Estimated by a model fitted to DFT

ML-estimated r2SCAN+rVV10 predicts that hexagonal Ru(0001) deposited on orthorhombic MgB7(011) (remark: this method failed a lab check: work of separation) has a work of separation W_sep of 4 J/m². ML-estimated r2SCAN+rVV10 gives cubic ThGe(100) deposited on orthorhombic Sr3As4(110) (remark: this method failed a lab check: work of separation) a work of separation W_sep of 1.1 J/m². ML-estimated r2SCAN+rVV10 gives hexagonal La(0001) deposited on cubic PbTe(100) (remark: this method failed a lab check: work of separation) a work of separation W_sep of 1.6 J/m². ML-estimated r2SCAN+rVV10 gives tetragonal TiGa3(101) deposited on orthorhombic CuSbS2(001) (remark: this method failed a lab check: work of separation) a work of separation W_sep of 1.4 J/m².